Approximate values from a learned model for real and hypothetical materials (not calculations):

ML-r2SCAN with HSE06 band edges run on hafnium titanium oxide (HfTi₃O₈) (P1), V_{Ti} defect (remark: further charges may be stable) finished: (0/-) thermodynamic transition level above the valence band edge = 1.62 eV
ML-DFT-HSE06 run on Sr₄SbAsO (I4mm), Li_{Sr} defect (remark: further charges may be stable) finished: (0/-) thermodynamic transition level above the valence band edge = 0.05 eV
ML-DFT-r2SCAN run on Ge (Fd-3m), Be on Ge's site (remark: further charges may be stable) finished: (0/-) thermodynamic transition level above the valence band edge = 0.01 eV
ML-DFT-HSE06 run on Ba2BN2F (R-3m), O on F's site (remark: further charges may be stable) finished: (0/-) thermodynamic transition level above the valence band edge = 0.61 eV
ML-DFT-HSE06 run on silver vanadium selenide (Ag₃VSe₄) (P2/c), Seᵢ defect (remark: further charges may be stable) finished: (0/-) thermodynamic transition level above the valence band edge = 0.65 eV
ML-r2SCAN with HSE06 band edges run on sodium yttrium molybdenum oxide (Na₅YMo₄O₁₆) (I4₁/a), Mg_{Y} defect (remark: further charges may be stable) finished: (0/-) thermodynamic transition level above the valence band edge = 1.50 eV
ML-r2SCAN+rVV10 with HSE06 band edges run on Sr6Ca9Si3Ge2O5 (R3), Li on Ca's site (remark: further charges may be stable) finished: (0/-) thermodynamic transition level above the valence band edge = 0.04 eV
ML-r2SCAN with HSE06 band edges run on BeGeN₂ (Pna2₁), Cr_{Ge} defect (remark: further charges may be stable) finished: (0/-) thermodynamic transition level above the valence band edge = 3.46 eV
ML-r2SCAN with HSE06 band edges run on rubidium thulium oxide (RbTmO₂) (R-3m), Eu_{Tm} defect (remark: further charges may be stable; 4f levels left out) finished: (0/-) thermodynamic transition level above the valence band edge = 4.12 eV
ML-r2SCAN with HSE06 band edges run on Na4Ba3P4 (Immm), O on P's site (remark: further charges may be stable) finished: (0/-) thermodynamic transition level above the valence band edge = 0.73 eV
ML-DFT-HSE06 run on rubidium magnesium silicide (Rb₂MgSi) (P-43m), Li_{Mg} defect (remark: further charges may be stable) finished: (0/-) thermodynamic transition level above the valence band edge = 0.30 eV
ML-DFT-HSE06 run on copper gold indium oxide (CuAuIn₂O₄) (P-6m2), V_{Au} defect (remark: further charges may be stable) finished: (0/-) thermodynamic transition level above the valence band edge = 0.11 eV
ML-DD-RSH-CAM run on AgAlGe2O6 (C2/c), C on O's site (remark: further charges may be stable) finished: (0/-) thermodynamic transition level above the valence band edge = 3.31 eV
ML-r2SCAN with HSE06 band edges run on CuGePS (R3m), O_{P} defect (remark: further charges may be stable) finished: (0/-) thermodynamic transition level above the valence band edge = 0.26 eV
ML-DFT-HSE06 run on Y₄Si₂O₇S₃ (I4₁/amd), Mg_{Y} defect (remark: further charges may be stable) finished: (0/-) thermodynamic transition level above the valence band edge = 0.64 eV
ML-r2SCAN with HSE06 band edges run on magnesium hafnium oxide (MgHf₂O₅) (Cmcm), Mg_{Hf} defect (remark: further charges may be stable) finished: (0/-) thermodynamic transition level above the valence band edge = 1.49 eV
ML-DFT-HSE06 run on BaBe2Si2O7 (Pmn21), Li on Be's site (remark: further charges may be stable) finished: (0/-) thermodynamic transition level above the valence band edge = 1.03 eV
ML-DFT-HSE06 run on SrNa₂GeSe₄ (I-42m), Sr_{Se} defect (remark: further charges may be stable) finished: (0/-) thermodynamic transition level above the valence band edge = 2.09 eV
ML-r2SCAN with HSE06 band edges run on strontium gallium aluminum sulfide (SrGaAlS₄) (P4/nbm), Mg_{Al} defect (remark: further charges may be stable) finished: (0/-) thermodynamic transition level above the valence band edge = 0.91 eV
ML-r2SCAN+rVV10 with HSE06 band edges run on ZrO₂ (zirconium dioxide) (P-3m1), Y_{Zr} defect (remark: further charges may be stable) finished: (0/-) thermodynamic transition level above the valence band edge = 0.93 eV
ML-DD-RSH-CAM run on Ba2MgC6O6N6 (R-3), K on Ba's site (remark: further charges may be stable) finished: (0/-) thermodynamic transition level above the valence band edge = 1.58 eV
ML-DFT-HSE06 run on AuSeO₃ (P-1), Cl_{O} defect (remark: further charges may be stable) finished: (0/-) thermodynamic transition level above the valence band edge = 2.01 eV
ML-DD-RSH-CAM run on WS₂ (tungsten disulphide) (R3m), Al_{W} defect (remark: further charges may be stable) finished: (0/-) thermodynamic transition level above the valence band edge = 0.13 eV
ML-DFT-HSE06 run on lithium beryllium nitride (LiBeN) (P2₁/c), Ti_{Be} defect (remark: further charges may be stable) finished: (0/-) thermodynamic transition level above the valence band edge = 3.73 eV
ML-r2SCAN+rVV10 with HSE06 band edges run on indium aluminum antimonide (InAlSb₂) (P-4m2), Rh_{In} defect (remark: further charges may be stable) finished: (0/-) thermodynamic transition level above the valence band edge = 0.53 eV
ML-DD-RSH-CAM run on Ba3Sc4O9 (R-3m), Ba on Sc's site (remark: further charges may be stable) finished: (0/-) thermodynamic transition level above the valence band edge = 1.93 eV
ML-r2SCAN with HSE06 band edges run on NASICON-type BaZr₄P₆O₂₄, substitutional vanadium impurity at the Zr site (remark: further charges may be stable) finished: (0/-) thermodynamic transition level above the valence band edge = 3.53 eV
ML-r2SCAN with HSE06 band edges run on thulium scandium oxide (TmSc₃O₆) (C2), Oᵢ defect (remark: further charges may be stable; 4f levels left out) finished: (0/-) thermodynamic transition level above the valence band edge = 2.13 eV
ML-r2SCAN with HSE06 band edges run on B₂C₃O₆ (R-3c), Mn_{B} defect (remark: further charges may be stable) finished: (0/-) thermodynamic transition level above the valence band edge = 2.69 eV
ML-r2SCAN with HSE06 band edges run on strontium barium oxide (Sr₂BaO₃) (P-3m1), Rb_{Ba} defect (remark: further charges may be stable) finished: (0/-) thermodynamic transition level above the valence band edge = 0.78 eV
ML-DFT-r2SCAN run on SiO₂ (silicon dioxide) (P3₂21), B_{Si} defect (remark: further charges may be stable) finished: (0/-) thermodynamic transition level above the valence band edge = 2.61 eV
ML-r2SCAN+rVV10 with HSE06 band edges run on InCdPSe (R3m), Ga_{In} defect (remark: further charges may be stable) finished: (0/-) thermodynamic transition level above the valence band edge = 1.96 eV